Estimated by a model fitted to DFT

Q: What does ML-predicted r2SCAN+rVV10 give for P6222 TaGe2(10-10) on Fm-3m CaS(100) (remark: this method failed a lab check: work of separation)?
A: The W_sep is 1.3 J/m².

Q: What does ML-predicted r2SCAN+rVV10 give for trigonal tantalum hemicarbide (01-11) deposited on orthorhombic Ag2BaSnSe4(010) (remark: this method failed a lab check: work of separation)?
A: The W_sep is 2.1 J/m².

Task: estimate the ML-predicted r2SCAN+rVV10 result for rhombohedral aluminum fluoride (11-20) deposited on cubic germanium telluride (100).
Answer: W_sep 0.2 J/m²

Q: What does ML-predicted r2SCAN+rVV10 give for R-3m PdCoO2(0001) on I4/mmm TiAl3(001)?
A: The W_sep is 5.6 J/m².